A fitted model's guesses for real and hypothetical materials.

Within ML-r2SCAN+rVV10 with HSE06 band edges, the TlF(100)/PbS(110) interface is found to have a valence band offset Ev(film) − Ev(substrate) of -1.79 eV. the LiTa3O8(110)/orthorhombic perovskite BaTiO3(010) interface was studied in ML-r2SCAN+rVV10 with HSE06 band edges, where its valence band offset Ev(film) − Ev(substrate) equals -0.85 eV. R-3m RbYS2(10-11) on Pnma SrZnO2(101) was studied in ML-r2SCAN+rVV10 with HSE06 band edges, where its valence band offset Ev(film) − Ev(substrate) equals 0.31 eV. Within ML-r2SCAN+rVV10 with HSE06 band edges, the LaBr3(10-10)/InAs(111)A interface is found to have a valence band offset Ev(film) − Ev(substrate) of -2.73 eV. Within ML-r2SCAN+rVV10 with HSE06 band edges, the SrTa2O6(001)/YScO3(100) interface is found to have a valence band offset Ev(film) − Ev(substrate) of -0.45 eV. Within ML-r2SCAN+rVV10 with HSE06 band edges, Pm-3m RbAu(110) on Pn-3m SiC2N4(100) is found to have a valence band offset Ev(film) − Ev(substrate) of 2.61 eV. Within ML-r2SCAN+rVV10 with HSE06 band edges, the hexagonal BN(0001)/Sr2ZnN2(001) interface is found to have a valence band offset Ev(film) − Ev(substrate) of -4.22 eV. Within ML-r2SCAN+rVV10 with HSE06 band edges, the Mg3Nb6O11(01-12)/cubic C(100) interface is found to have a valence band offset Ev(film) − Ev(substrate) of 0.68 eV. the CaF2(110)/CaTe(100) interface was studied in ML-r2SCAN+rVV10 with HSE06 band edges, where its valence band offset Ev(film) − Ev(substrate) equals -6.00 eV. Within ML-r2SCAN+rVV10 with HSE06 band edges, the CoAsS(010)/AlGaN2(010) [wurtzite (10-10)] interface is found to have a valence band offset Ev(film) − Ev(substrate) of 1.16 eV. Within ML-r2SCAN+rVV10 with HSE06 band edges, the SnO2(100)/InS(010) interface is found to have a valence band offset Ev(film) − Ev(substrate) of -2.45 eV. the Si(100)/La2Hf2O7(110) interface was studied in ML-r2SCAN+rVV10 with HSE06 band edges, where its valence band offset Ev(film) − Ev(substrate) equals 3.39 eV. the HgCdO2(11-1)/K2Pt(111) interface was studied in ML-r2SCAN+rVV10 with HSE06 band edges, where its valence band offset Ev(film) − Ev(substrate) equals -1.26 eV. Within ML-r2SCAN+rVV10 with HSE06 band edges, the InSe(0001) (P-6m2)/InGa3N4(010) [wurtzite (11-20)] interface is found to have a valence band offset Ev(film) − Ev(substrate) of 0.13 eV. the La2Si2O7(011)/hexagonal GaN(11-20) interface was studied in ML-r2SCAN+rVV10 with HSE06 band edges, where its valence band offset Ev(film) − Ev(substrate) equals -1.35 eV. Within ML-r2SCAN+rVV10 with HSE06 band edges, R-3m KNdS2(0001) on Pna21 MgSiN2(100) (remark: 4f levels left out) is found to have a valence band offset Ev(film) − Ev(substrate) of 2.59 eV. the KLuS2(10-14)/cubic LaAlO3(110) interface was studied in ML-r2SCAN+rVV10 with HSE06 band edges, where its valence band offset Ev(film) − Ev(substrate) equals 2.23 eV. Within ML-r2SCAN+rVV10 with HSE06 band edges, the Cu3TaS4(110)/tetragonal BaTiO3(210) interface is found to have a valence band offset Ev(film) − Ev(substrate) of 1.48 eV. the SrCN2(11-20)/cubic BSb(110) interface was studied in ML-r2SCAN+rVV10 with HSE06 band edges, where its valence band offset Ev(film) − Ev(substrate) equals -2.40 eV. Within ML-r2SCAN+rVV10 with HSE06 band edges, P63mc GaN(10-10) on Pmmm KAuO2(011) is found to have a valence band offset Ev(film) − Ev(substrate) of 0.99 eV. Within ML-r2SCAN+rVV10 with HSE06 band edges, F-43m ZnTe(110) on F-43m CdTe(110) is found to have a valence band offset Ev(film) − Ev(substrate) of 0.14 eV. Within ML-r2SCAN+rVV10 with HSE06 band edges, the SrSnO3(001)/SrMg2N2(10-11) interface is found to have a valence band offset Ev(film) − Ev(substrate) of -2.69 eV. the BaF2(111)/SiC(111)B (F-43m) interface was studied in ML-r2SCAN+rVV10 with HSE06 band edges, where its valence band offset Ev(film) − Ev(substrate) equals -4.75 eV. the TlInSe2(211)/SrTiO3(110) interface was studied in ML-r2SCAN+rVV10 with HSE06 band edges, where its valence band offset Ev(film) − Ev(substrate) equals 2.22 eV.